README: all listed values are machine-learned estimates of what the stated method would give and should not be cited as calculations or measurements. Some random noise has been added.

Our ML-HSE06 estimate of the pair binding energy for a pair of adjacent defects in quartz-type GeO2 comprising a vacancy left by a missing Ge atom and C substituting for Ge (remark: all defects neutral) is 1.5 eV.
For a defect pair in Cu2O (Pn-3m) with Te at a site normally held by O next to Cl occupying one O site, ML-HSE06 gives the neutral-state binding energy as 0.7 eV.
Q: What is the ML-HSE06 binding energy (energy released when two neutral defects form a neutral pair) for the nearest-neighbour configuration of one Re atom in place of a host Mo atom and an adsorbed Cu atom in monolayer MoSe2? A: about 1.0 eV.
[ML-HSE06] The pair stabilization energy (energy saved by combining two neutral defects into a neutral complex) for a complex of the H-on-O substitution and one W atom in an interstitial position at nearest-neighbour separation in monoclinic ZrO2 is about 2.48 eV.
The pair dissociation energy (energy needed to split the neutral pair into isolated neutral defects) for an interstitial Ni atom with an extra vanadium atom between lattice sites as its nearest neighbour in polar orthorhombic HfO2, according to ML-HSE06, is about 0.5 eV.
When H on the F sublattice immediately neighbouring one Mo atom in an interstitial position in fluorite CaF2 is treated with ML-HSE06, the binding energy (neutral pair relative to its separate neutral parts, positive if bound) is 4.2 eV.
Method: ML-HSE06; property: neutral complex binding energy; structure: a pair of adjacent defects in zinc-blende CdTe comprising the V_Te defect and the Sc_Cd substitutional defect; value: -0.1 eV.
For a system consisting of the first-neighbour pair formed by the Pt_i defect and Co substituting for Ga in zinc-blende GaSb, the ML-HSE06 pairing energy (isolated neutral defects minus neutral pair, positive if bound) is 1.31 eV.
For As occupying one Se site with W at an interstitial site as its nearest neighbour in bulk 2H-WSe2 (remark: all defects neutral), we find the ML-HSE06 binding energy to be about 1.5 eV.
In the case of Mo occupying one Hf site with an interstitial Zr atom as its nearest neighbour in monoclinic HfO2 (remark: all defects neutral), the defect-defect binding energy from ML-HSE06 is 5.2 eV.
For the pair binding energy (energy of the isolated neutral defects minus that of the neutral pair) of an empty Ti lattice site adjacent to interstitial Ru in anatase TiO2, ML-HSE06 yields 7.0 eV.
The binding energy (cost of moving the two defects far apart, all species neutral) for a defect pair in TiO2 (P42/mnm) with Pd at an interstitial site next to the F_i defect, according to ML-HSE06, is 3.15 eV.
